Estimated by a model fitted to DFT

| Formula | Functional | Remark | Result |
|---|---|---|---|
| NbAs(001) (I4$_1$md) on top of Rh$_2$O$_3$(001) (Pbcn) | surrogate r2SCAN+rVV10 | this method failed a lab check: work of separation | interface separation energy 4.27 J m-2 |
| Li$_2$SiO$_3$(100) with a Zr(0001) overlayer | surrogate r2SCAN+rVV10 | this method failed a lab check: a work of adhesion's change between two substrates | work of interfacial separation per unit area 1.05 J m-2 |
| P-6m2 MoC(10-10) on Pm-3m BaMoO3(100) | surrogate r2SCAN+rVV10 | - | interface separation energy 3.25 J m-2 |
| CuS(0001) (P6$_3$/mmc) on top of YNi$_2$(111) (Fd$\bar{3}$m) | surrogate r2SCAN+rVV10 | - | interface separation energy 3.19 J m-2 |
| W$_5$Si$_3$(110) (I4/mcm) on top of ScAlN$_2$(110) (Pmc2$_1$) [wurtzite (10-10)] | surrogate r2SCAN+rVV10 | this method failed a lab check: work of separation | interface separation energy 2.53 J m-2 |
| AgLaOS(102) (P4/nmm) on top of CaMg$_2$Sb$_2$(0001) (P$\bar{3}$m1) | surrogate r2SCAN+rVV10 | - | interface separation energy 1.11 J m-2 |
| HfC(100) (Fm$\bar{3}$m) on top of MgGeP$_2$(110) (I$\bar{4}$2d) | surrogate r2SCAN+rVV10 | this method failed a lab check: work of separation | interface separation energy 1.35 J m-2 |
| P63/mmc PtSb(10-10) on P6/mmm YSi2(10-10) | surrogate r2SCAN+rVV10 | - | interface separation energy 1.52 J m-2 |